Surrogate-model predictions

At the ML-estimated HSE06 level, the nearest-neighbour pair of one Cr atom in an interstitial position and P on the C sublattice in diamond (C) (remark: shallow levels aren't counted) shows a transition level for +3/+2 relative to the VBM of 0.69 eV.
According to ML-predicted HSE06, a vacancy left by a missing Zr atom paired with Be occupying one Zr site at nearest-neighbour distance in Hf0.5Zr0.5O2 in hafnia's polar orthorhombic form, with Hf and Zr in alternate (001) planes (remark: shallow levels aren't counted) has a ε(-1/-2) − E_V of 1.63 eV.
According to ML-HSE06, a complex of a Cu atom at an interstitial site and a Cu_i interstitial in α-Al2O3 (remark: shallow levels aren't counted) has a thermodynamic charge transition level (0/-2) from the valence band of 7.74 eV.
At the surrogate HSE06 level, the P_Hf-C_i pair in monoclinic HfO2 (remark: shallow levels aren't counted) shows a +5/+3 charge-state transition energy above the VBM of 2.11 eV.
According to ML-HSE06, the Ge-on-Al substitution with a single Fe atom replacing Al as its nearest neighbour in wurtzite AlN [P63mc] (remark: shallow levels aren't counted) has a transition level for +1/0 relative to the VBM of 2.77 eV.
At the estimated HSE06 level, the nearest-neighbour configuration of one Pt atom in place of a host Si atom and a single Mn interstitial in silicon (remark: shallow levels aren't counted) shows a 0/-1 level relative to the VBM of 0.95 eV.